Calculated results with some random noise added

Task: estimate the approximate HSE06 result for an Y atom occupying an Al site beside Si substituting for Al in α-Al2O3 (remark: Si_Al–Y_Al(-3) may not be converged; some electrons of Si_Al–Y_Al(-3) may be the host's own).
Answer: ε(-1/-3) referenced to the valence band edge 6.7 eV

Task: estimate the approximate HSE06 result for the F_O-La_Zr pair in monoclinic ZrO2 (remark: the host may rearrange around F_O–La_Zr(+2); the host may rearrange around La_Zr(+2)).
Answer: binding energy (positive if they attract) (Fermi level at the host's own trapped hole's level) 0.09 eV

Q: What does approximate HSE06 give for the nearest-neighbour configuration of B on the Si sublattice and a single Sc atom replacing Si in 4H-SiC?
A: The neutral complex dissociation energy is 0.97 eV.

Task: estimate the approximate HSE06 result for strontium substituting for hafnium next to tantalum at a hafnium site in HfZrO4 (Pc) (an ordered alloy) (remark: the host may rearrange around Sr_Hf–Ta_Hf(+1)).
Answer: ε(+1/-1) referenced to the valence band edge 0.64 eV

Task: estimate the approximate HSE06 result for the Ti_Hf substitutional defect with a single Sn atom replacing Hf as its nearest neighbour in monoclinic HfO2.
Answer: fixed-charge binding energy (q = 0) 0.46 eV

Q: What does approximate HSE06 give for a single Pd atom replacing Si next to interstitial H in silicon?
A: The transition level above valence band (0/-1) is 0.6 eV.

Task: estimate the approximate HSE06 result for mobile interstitial Ta in charge state +3 in β-Ga2O3 (remark: In r2SCAN a form with the displaced host atom further from the guest, or the host further rearranged, lies up to 0.5 eV below the lowest compact form).
Answer: migration barrier (along [0 0 1]) 1.28 eV

Q: What does approximate HSE06 give for substitutional Mg on the Ga sublattice next to Si replacing a Ga atom in wurtzite GaN (P63mc)?
A: The reaction energy gain for Mg_Ga(-1) + Si_Ga(+1) → Mg_Ga–Si_Ga(0) is 0.55 eV.

Q: What does approximate HSE06 give for the C_O-Hf_Si complex in α-quartz SiO2?
A: The binding energy (positive if they attract) (C_O(0) + Hf_Si(0) → C_O–Hf_Si(0)) is -0.22 eV.